{"compound": "GaNaCs2F6", "space_group": "Fm-3m", "method": "ML-r2SCAN meta-GGA", "electronic permittivity by r2SCAN": 2.23}